Machine-learning estimates, not calculations

ML-predicted HSE06 run on zinc-blende silicon carbide, B substitutional on Si paired with a Be substitutional on Si (remark: shallow levels aren't counted) finished: (-3/-2) thermodynamic transition level below the conduction band edge = 0.18 eV
ML-estimated HSE06 run on fluorite calcium fluoride, Ta substitutional on Ca paired with a N interstitial (remark: shallow levels aren't counted) finished: (-1/0) thermodynamic transition level below the conduction band edge = 1.07 eV
estimated HSE06 run on 2H-aluminum nitride, Ta substitutional on Al paired with a Ti substitutional on Al (remark: shallow levels aren't counted) finished: (0/+1) thermodynamic transition level below the conduction band edge = 1.45 eV
ML-HSE06 run on diamond (carbon), substitutional O atom paired with a Co interstitial (remark: shallow levels aren't counted) finished: (0/+1) thermodynamic transition level below the conduction band edge = 3.18 eV
ML-HSE06 run on beta-Ga2O3 in C2/m, Fe on Ga's site next to Sc on Ga's site (remark: shallow levels aren't counted) finished: (-1/0) thermodynamic transition level below the conduction band edge = 0.44 eV
ML-HSE06 run on tetragonal rutile stannic oxide, C substitutional on O paired with a Zr substitutional on Sn (remark: shallow levels aren't counted) finished: (-1/+2) thermodynamic transition level below the conduction band edge = 0.14 eV
estimated HSE06 run on monoclinic hafnia in P21/c, Al substitutional on Hf paired with a Ni interstitial (remark: shallow levels aren't counted) finished: (-1/0) thermodynamic transition level below the conduction band edge = 2.05 eV
estimated HSE06 run on sinoite (disilicon dinitride oxide), N antisite on the O site paired with a Si antisite on the N site (remark: shallow levels aren't counted) finished: (+1/+2) thermodynamic transition level below the conduction band edge = 5.57 eV
ML-HSE06 run on low quartz (silicon dioxide), B substitutional on Si paired with a Si vacancy defect (remark: shallow levels aren't counted) finished: (-4/-3) thermodynamic transition level below the conduction band edge = 1.75 eV
ML-estimated HSE06 run on cubic yttria in Ia-3, B substitutional on Y paired with a Nb substitutional on Y (remark: shallow levels aren't counted) finished: (0/+1) thermodynamic transition level below the conduction band edge = 1.55 eV
surrogate HSE06 run on C-type scandia, Sn substitutional on Sc paired with a Zr substitutional on Sc (remark: shallow levels aren't counted) finished: (0/+2) thermodynamic transition level below the conduction band edge = 1.65 eV
surrogate HSE06 run on A-type lanthana, Al substitutional on La paired with a Se substitutional on O (remark: shallow levels aren't counted) finished: (+6/+8) thermodynamic transition level below the conduction band edge = 5.11 eV